Machine-learning estimates, not calculations

- m-hafnia, vanadium interstitial complexed with tellurium incorporated on the oxygen sublattice: ML-estimated HSE06 (remark: shallow levels aren't counted) (5+/3+) level relative to the valence band maximum 1.36 eV
- bixbyite yttria, silicon incorporated on the yttrium sublattice complexed with arsenic incorporated on the oxygen sublattice: surrogate HSE06 (remark: shallow levels aren't counted) (2+/1+) level relative to the valence band maximum 2.39 eV
- monoclinic IGZO (InGaZnO<sub>4</sub>) in P2/m, tungsten incorporated on the zinc sublattice complexed with calcium incorporated on the gallium sublattice, an ordered alloy: ML-estimated HSE06 (remark: shallow levels aren't counted) (3+/2+) level relative to the valence band maximum 1.86 eV
- fluorite calcium fluoride, sulfur incorporated on the fluorine sublattice complexed with sulfur incorporated on the fluorine sublattice: estimated HSE06 (remark: shallow levels aren't counted) (2+/1+) level relative to the valence band maximum 3.67 eV
- diamond cubic silicon, cobalt interstitial complexed with a substitutional platinum dopant: ML-predicted HSE06 (remark: shallow levels aren't counted) acceptor ionization energy (0/1-) 0.86 eV
- monoclinic HZO (HfZrO<sub>4</sub>) in Pc, lithium incorporated on the zirconium sublattice complexed with indium incorporated on the hafnium sublattice, an ordered alloy: surrogate HSE06 (remark: shallow levels aren't counted) (1-/2-) level relative to the valence band maximum 1.42 eV
- cubic gallium(III) phosphide, sodium interstitial complexed with selenium incorporated on the phosphorus sublattice: estimated HSE06 (remark: shallow levels aren't counted) (2+/0) level relative to the valence band maximum 2.09 eV
- periclase (magnesia), cobalt interstitial complexed with carbon incorporated on the oxygen sublattice: ML-estimated HSE06 (remark: shallow levels aren't counted) (6+/5+) level relative to the valence band maximum 0.67 eV
- α-Al2O3 in R-3c, S on O's site next to Zr on Al's site: ML-HSE06 (remark: shallow levels aren't counted) acceptor ionization energy (0/1-) 7.09 eV
- rutile titania in P4<sub>2</sub>/mnm, tungsten incorporated on the titanium sublattice complexed with aluminum incorporated on the titanium sublattice: surrogate HSE06 (remark: shallow levels aren't counted) (3+/1+) level relative to the valence band maximum 0.25 eV
- A-type lanthana, carbon incorporated on the oxygen sublattice complexed with aluminum incorporated on the lanthanum sublattice: ML-estimated HSE06 (remark: shallow levels aren't counted) (4+/2+) level relative to the valence band maximum 3.03 eV
- zinc-blende InP in F-43m, B on In's site next to In on P's site: estimated HSE06 (remark: shallow levels aren't counted) (2+/1+) level relative to the valence band maximum 0.19 eV
- tetragonal STO in I4/mcm, magnesium incorporated on the titanium sublattice complexed with arsenic incorporated on the oxygen sublattice: surrogate HSE06 (remark: shallow levels aren't counted) (1+/1-) level relative to the valence band maximum 1.89 eV
- 4H-silicon carbide in P6<sub>3</sub>mc, manganese interstitial complexed with gold incorporated on the carbon sublattice: estimated HSE06 (remark: shallow levels aren't counted) (2+/1+) level relative to the valence band maximum 0.78 eV
- h-boron nitride, boron vacancy defect complexed with iron incorporated on the boron sublattice: ML-estimated HSE06 (remark: shallow levels aren't counted) (2-/3-) level relative to the valence band maximum 4.8 eV
- monoclinic ZrO2 in P21/c, Ca on Zr's site next to interstitial Ni: estimated HSE06 (remark: shallow levels aren't counted) (2+/1+) level relative to the valence band maximum 0.46 eV